Surrogate-model predictions.

crystal & symmetry & method & result \\
\hline
Ti4Te5Se & C2/m, #12 & ML-r2SCAN & interband ε2 (0.75 eV) 25 \\
(1 0 -1) Cr2PtLiO8 surface & C2/m, #12 & ML-r²SCAN+rVV10 & tensile surface stress averaged over directions 0.6 N/m \\
OsBiSrO6 & P-31c, #163 & ML-r²SCAN shifted to the HSE06 gap + SOC & direct absorption at 589 nm 16 per μm \\
AgYGe2Se4 & Fmm2, #42 & ML-r²SCAN+rVV10 and r²SCAN & largest clamped film e31f 1.3 C/m² \\